Learned estimates of DFT results for materials that may not exist (not simulated directly)

Q: What does an ML model of a dielectric-dependent hybrid with spin–orbit coupling give for the interface of Pb0.5Ba0.5TiO3 with Ca0.5Sr0.5HfO3 on Ba0.5Pb0.5TiO3(001) (remark: this method failed a lab check)?
A: The CBM of Sr0.5Ca0.5HfO3 relative to Ba0.5Pb0.5TiO3 is 2.59 eV.

Q: What does an ML model of a dielectric-dependent hybrid with spin–orbit coupling give for the interface of Ba0.5Sr0.5Sn0.25Ti0.75O3 with SrSnO3 on KTaO3(001) (remark: this method failed a lab check)?
A: The VBM of Ba0.5Sr0.5Sn0.25Ti0.75O3 relative to SrSnO3 is 0.74 eV.

Task: estimate the ML-r²SCAN result for TcSb on amorphous Al2O3 (remark: a learned potential made the glass).
Answer: W_sep (unrelaxed) 0.16 J m⁻²

Task: estimate the ML-HSE06 result for a lithium substitutional on beryllium (Li_Be) in hexagonal BeO (space group P6_3mc) (remark: further charges may be stable).
Answer: E(0/-) - E_VBM 0.90 eV

Q: What does ML-r²SCAN give for hexagonal Al14Au3Ir15Ru8Sc6 (space group P6_3mc)?
A: The bulk modulus B0 is 210 GPa.

Q: What does ML-r²SCAN give for the ZrZn–AlSb(001) interface?
A: The specific interfacial energy is 0.45 J m⁻².

Task: estimate the ML-HSE06 result for monoclinic Al3LaO6 (space group P2_1).
Answer: formation enthalpy -3.27 eV/atom

Task: estimate the ML-r²SCAN+rVV10 with HSE06 band edges result for the hydrogen interstitial (H_i) in hexagonal Rb2Se2 (space group P-62m) (remark: further charges may be stable).
Answer: E(0/-) - E_VBM 0.91 eV

Task: estimate the ML-r²SCAN+rVV10 result for tetragonal La2PbS4 (space group P-4).
Answer: predicted E_gap 2.25 eV

Q: What does ML-r²SCAN+rVV10 give for amorphous Zn68Al32 oxide (remark: a learned potential made the glass)?
A: The ΔE_form is -2.16 eV/atom.

Q: What does ML-r²SCAN with hybrid band edges give for a monolayer WS2 channel with an a-Hf0.7Ga0.3O1.85 dielectric (remark: a learned potential made the glass; this method failed a lab check)?
A: The electron tunneling barrier is 1.49 eV.

Q: What does ML-r²SCAN+rVV10 give for C8H34Cu2N6O16P4 (space group P-1)?
A: The G is 13.0 GPa.